Task: estimate the ML-r2SCAN+rVV10 result for a tetragonal TeO2(101)/cubic YNiSb(110) stack (remark: this method failed a lab check).
Answer: work per unit area to separate the interface into two free surfaces 1.75 J/m2

Task: estimate the ML-r2SCAN+rVV10 with HSE06 band edges result for the As vacancy in Sr3Al3As5 in R-3c, #167 (remark: further charges may be stable).
Answer: (0/−1) acceptor level above the valence band 1.53 eV